Surrogate-model predictions

estimated HSE06 gives C on O's site next to Fe on Al's site in alpha-Al2O3 (space group R-3c) a pairing energy for neutral defects (energy cost of separating the pair) of 1.19 eV.

ML-HSE06 predicts that the carbon self-interstitial neighboring a palladium-for-silicon substitution in 4H-carborundum (space group P63mc, no. 186) has a pairing energy for neutral defects (energy cost of separating the pair) of 2.88 eV.

ML-estimated HSE06 predicts that a tantalum-for-gallium substitution neighboring an iron-for-gallium substitution in β-gallium sesquioxide (remark: shallow levels aren't counted) has a (+/2+) charge transition level above the VBM of 2.85 eV.

ML-predicted HSE06 gives a scandium-for-hafnium substitution neighboring a boron-for-hafnium substitution in m-hafnium(IV) oxide a pairing energy for B_Hf⁺ + Sc_Hf⁻ → (B_Hf–Sc_Hf)⁰ (energy cost of separating the pair) of 1.04 eV.

surrogate HSE06 gives the aluminum self-interstitial neighboring an iron-for-aluminum substitution in wurtzite aluminium nitride (space group P63mc, no. 186) a pairing energy for Fe_Al⁰ + Al_i²⁺ → (Fe_Al–Al_i)²⁺ (energy cost of separating the pair) of 2.81 eV.